{"compound": "Li3MgHgAs4P", "space_group": "R32", "method": "ML-HSE06", "high-frequency relative permittivity": 10.3}
{"compound": "monoclinic Sn₂Bi₂O₇", "space_group": "C2/c", "method": "ML-r²SCAN", "high-frequency dielectric constant ε_∞ (r2SCAN)": 5.12}
{"compound": "Ba7Mg2Ti8O25", "space_group": "I4mm", "method": "ML-r²SCAN", "high-frequency dielectric constant ε_∞ (r2SCAN)": 5.25}
{"compound": "orthorhombic Y₃TaO₇", "space_group": "C222₁", "method": "ML-r²SCAN", "high-frequency relative permittivity": 4.17}
{"compound": "K2PdC2", "space_group": "P-3m1", "method": "ML-HSE06", "high-frequency relative permittivity": 4.47}
{"compound": "orthorhombic Rb₂LiNbSe₄", "space_group": "Fddd", "method": "ML-HSE06", "high-frequency relative permittivity": 3.99}
{"compound": "monoclinic Bi₂Te₄Rh₂O₁₅", "space_group": "P2₁/c", "method": "ML-HSE06", "high-frequency relative permittivity": 5.22}
{"compound": "hexagonal Ba₄U₃Pb₃O₂₀", "space_group": "P6̄2m", "method": "ML-HSE06", "high-frequency relative permittivity": 4.21}
{"compound": "GePt16Pb7Se6S42", "space_group": "P-42c", "method": "ML-HSE06", "high-frequency relative permittivity": 10.1}
{"compound": "tetragonal strontium dihydride (SrH₂)", "space_group": "P4₂/mnm", "method": "ML-r²SCAN", "high-frequency relative permittivity": 3.39}
{"compound": "RbZr2N3", "space_group": "P-3m1", "method": "ML-HSE06", "high-frequency relative permittivity": 6.47}
{"compound": "Cs7Mn8TlCl24", "space_group": "P-1", "method": "ML-HSE06", "high-frequency relative permittivity": 2.96}
{"compound": "rhombohedral K₄RbBiP₂O₁₀", "space_group": "R3", "method": "ML-HSE06", "high-frequency relative permittivity": 2.58}
{"compound": "AsO3", "space_group": "C2/m", "method": "ML-HSE06", "high-frequency relative permittivity": 3.14}
{"compound": "orthorhombic Ba₃AlO₅", "space_group": "Pnma", "method": "ML-HSE06", "high-frequency relative permittivity": 3.59}
{"compound": "FeSbS", "space_group": "P21/c", "method": "ML-HSE06", "high-frequency relative permittivity": 18.8}